To the reader: each result here is what a machine-learned model estimates the named functional would give, not a calculation or measurement. Some random noise has been added.

Going by estimated r2SCAN, the work of separation after relaxation for Pd(111) on Al-ended LiAlO2(101) (γ-LiAlO2 structure) with a sheet density of 1.3e15 N atoms per cm² between them (remark: not checked against measurements) should be 0.09 J/m².
Here the film-substrate work of separation (including relaxation, with the impurity remaining on the surface where it is more stable) for Cr(110) on FeB-type TiB(210) with 5.1e14 atoms/cm² of O between them (remark: this method has passed no lab check, and failed one on pairs that react) is given by estimated r2SCAN+rVV10 as about 2.8 J/m².
For the first-neighbour pair formed by Zn at an interstitial site and the Cd-on-Ge substitution in SiGe, ordered as zinc blende (the real alloy is random), we find the estimated HSE06 pair binding energy (energy of the isolated neutral defects minus that of the neutral pair) to be 1.9 eV.
For Pt(111) on SnO2(101) (rutile structure) with 3.7e14 atoms/cm² of O where the two meet (remark: this method failed a lab check: a work of adhesion's change between two substrates), the relaxed separation energy per unit area at the estimated r2SCAN+rVV10 level of theory is 1.3 J/m2.
The predicted defect-pair binding energy (all species neutral, positive for attraction) for a pair of adjacent defects in germanium comprising an extra Cl atom between lattice sites and Au at an interstitial site, using estimated HSE06, is 1.0 eV.
Using estimated r2SCAN, we find that the best-site segregation energy (interface minus semiconductor interior) for a single Bi atom replacing Si where WNi4 (relaxed from COD 1523560) meets Si(001) (remark: an idealized interface) is -1.1 eV.
The estimated HSE06 result for the defect binding energy (pair and separate parts all uncharged, positive means bound) of a complex of the vanadium-on-Si substitution and a substitutional Sr atom at nearest-neighbour separation in Si is 3.3 eV.
The estimated r2SCAN+rVV10 result for the interfacial work of separation of the Ni(111)-on-baddeleyite-type ZrO2(111) interface carrying 13.2 atoms of B per square nanometre (remark: this method failed a lab check: a work of adhesion's change between two substrates) is about 0.87 J/m2.
The entry for a single Sb atom replacing Mg in the first coordination shell of Cr substituting for Mg in MgO (Fm-3m) records the estimated HSE06 neutral-state binding energy as about 1.8 eV.
If you need the relaxed film-substrate work of separation for the Bi(0001)/Ta-ended TaB2(0001) (aluminium diboride structure) interface with C at a dose of 1.4e15 cm^-2 (remark: this method has passed no lab check, and failed one on pairs that react), estimated r2SCAN+rVV10 gives about 0.78 J/m².
Within estimated r2SCAN, the segregation energy (final minus initial energy as the dopant leaves the semiconductor interior for the best interface site) for the K/SiGe(110) interface with the Nb_i defect (remark: an idealized interface) comes to -2.13 eV.
The estimated r2SCAN value of the relaxed work of separation (impurity left on the energetically preferred surface) for baddeleyite-type ZrO2(111) coated with Ni(111), with 8.1e14 P atoms per square centimetre at the boundary (remark: not checked against measurements) is 0.05 J/m².
For a vacancy decorated with two In and two Mg on adjacent substitutional sites in Si (remark: all defects neutral), the total binding energy at the estimated HSE06 level of theory is 6.5 eV.
In estimated r2SCAN, the impurity-modified work of separation associated with Y2O3(110) (bixbyite structure) coated with Ga(010), with 3.8e14 atoms/cm² of N at the boundary (remark: not checked against measurements) is about 1.10 J/m².
The estimated r2SCAN number for the interface segregation energy of substitutional Sb on the Si site located at the Si(111)/Lu boundary (remark: an idealized interface) is -1.5 eV.
Estimated HSE06 pair stabilization energy (energy saved by combining two neutral defects into a neutral complex) for the first-neighbour pair formed by one Bi atom in place of a host O atom and Fe on the Ti sublattice in SrTiO3: 2.16 eV.
Within the estimated r2SCAN+rVV10 approximation, the film-substrate work of separation (including relaxation, with the impurity remaining on the surface where it is more stable) for the Mo(110)/Mo2C(101) (ζ-Fe2N structure) interface after the addition of 3.5 F atoms per square nanometre (remark: this method has passed no lab check, and failed one on pairs that react) takes the value 3.1 J/m2.
With the estimated HSE06 functional, the defect-defect binding energy for a pair of adjacent defects in germanium comprising an interstitial Co atom and the Be-on-Ge substitution (remark: all defects neutral) works out to 1.47 eV.
